Machine-learning estimates, not calculations

compound, theory, remark, W_sep [J/m2]
titanium(0001) on top of yttrium disilicate (111), ML-predicted r²SCAN+rVV10, this method failed a lab check: a work of adhesion's change between two substrates, 2.25
P6/mmm BaAg5(10-10) on P-3m1 La2O3(0001), ML-predicted r²SCAN+rVV10, this method failed a lab check: work of separation, 0.75
I4/mmm In(110) on I-42d AgGaSe2(101), ML-predicted r²SCAN+rVV10, this method failed a lab check: work of separation, 0.82
β-Ta2N(10-10)/tetragonal tungsten disilicide (001) interface, ML-predicted r²SCAN+rVV10, -, 4.19
cubic V3Ge(100)/tetragonal Ba2Nb5O9(001) interface, ML-predicted r²SCAN+rVV10, -, 2.09
I4/mmm In(001) on P63/mmc Tl(10-11), ML-predicted r²SCAN+rVV10, -, 0.91
R-3m RbHoO2(0001) on Pnnm OsP2(001), ML-predicted r²SCAN+rVV10, -, 0.48
W5Si3-type pentavanadium trisilicide (110)/scheelite zirconium germanate (112) interface, ML-predicted r²SCAN+rVV10, this method failed a lab check: work of separation, 2.96
Ca(111) on CaF2(110) (fluorite structure), ML-predicted r²SCAN+rVV10, this method failed a lab check: a work of adhesion's change between two substrates, 0.63
R-3 ZnTiO3(0001) on Pnma YAlO3(110), ML-predicted r²SCAN+rVV10, -, 1.78
cubic Ca3BiN(100)/cubic strontium selenide (100) interface, ML-predicted r²SCAN+rVV10, -, 0.71
P213 PdGa(100) on I4/mcm Ta5Si3(211), ML-predicted r²SCAN+rVV10, -, 3.18
cubic Ni3Ge(111)/tetragonal SrAu2O4(110) interface, ML-predicted r²SCAN+rVV10, this method failed a lab check: work of separation, 2.77
orthorhombic YGe3(010)/cubic dititanium carbide (100) interface, ML-predicted r²SCAN+rVV10, -, 2.84
P63/mmc Lu(10-11) on P21/c LaVO4(010), ML-predicted r²SCAN+rVV10, this method failed a lab check: work of separation, 2.56
cubic hafnium nitride (100)/tetragonal diplatinum silicide (112) interface, ML-predicted r²SCAN+rVV10, -, 2.98